Estimates for ideal, clean interfaces

When Cu(111) on a BaF<sub>2</sub>(111) substrate is calculated with ML-r2SCAN+rVV10 (remark: this method failed a lab check: work of separation), the work of separation W<sub>sep</sub> is 0.51 J m⁻². We ran ML-r2SCAN+rVV10 on PtSn(10-10) on a CuAu(001) substrate and found that its work of separation W<sub>sep</sub> is 2.54 J m⁻². We ran ML-r2SCAN+rVV10 on Ni(111) on a FeP<sub>2</sub>(010) substrate (remark: this method failed a lab check: work of separation) and found that its work of separation W<sub>sep</sub> is 3.64 J m⁻². We ran ML-r2SCAN+rVV10 on Fm-3m Cu(110) on Pm-3m TlCl(100) (remark: this method failed a lab check: work of separation) and found that its work of separation W<sub>sep</sub> is 0.65 J m⁻². When P63/mmc Pt2Si3(0001) on P6/mmm SrPd5(10-10) is calculated with ML-r2SCAN+rVV10, the work of separation W<sub>sep</sub> is 3.99 J m⁻². When Cu(111) on a Cs<sub>2</sub>GeF<sub>6</sub>(110) substrate is calculated with ML-r2SCAN+rVV10 (remark: this method failed a lab check: work of separation), the work of separation W<sub>sep</sub> is 0.31 J m⁻². We ran ML-r2SCAN+rVV10 on CoAl(110) deposited on W<sub>5</sub>Si<sub>3</sub>(101) (remark: this method has passed no lab check, and failed one on pairs that react) and found that its work of separation W<sub>sep</sub> is 3.99 J m⁻². We ran ML-r2SCAN+rVV10 on Pm-3m Ti3InN(110) on Cmce Ba2PdF6(100) (remark: this method failed a lab check: work of separation) and found that its work of separation W<sub>sep</sub> is 2.15 J m⁻². We ran ML-r2SCAN+rVV10 on Ru(0001) on a Fe(111) substrate and found that its work of separation W<sub>sep</sub> is 4.42 J m⁻². When Ca(111) on a Ca<sub>3</sub>BiN(110) substrate is calculated with ML-r2SCAN+rVV10 (remark: this method failed a lab check: work of separation), the work of separation W<sub>sep</sub> is 0.88 J m⁻². When Tm(0001) on a HgCdTe<sub>2</sub>(112) [zincblende (110)] substrate is calculated with ML-r2SCAN+rVV10 (remark: this method failed a lab check: work of separation), the work of separation W<sub>sep</sub> is 2.17 J m⁻². We ran ML-r2SCAN+rVV10 on Pd<sub>2</sub>Si(0001) on an IrGe<sub>4</sub>(0001) substrate and found that its work of separation W<sub>sep</sub> is 3.12 J m⁻². We ran ML-r2SCAN+rVV10 on PtCoO<sub>2</sub>(0001) on a GaSb(110) substrate (remark: this method failed a lab check: work of separation) and found that its work of separation W<sub>sep</sub> is 3.74 J m⁻². We ran ML-r2SCAN+rVV10 on I4/mmm CaO2(001) on I-42d SiO2(101) and found that its work of separation W<sub>sep</sub> is 0.7 J m⁻². We ran ML-r2SCAN+rVV10 on GdVO<sub>4</sub>(100) on a Li<sub>2</sub>AgSb(110) substrate and found that its work of separation W<sub>sep</sub> is 1.28 J m⁻². When Fm-3m Pb(100) on C2/m Nb2Se(001) is calculated with ML-r2SCAN+rVV10, the work of separation W<sub>sep</sub> is 0.84 J m⁻².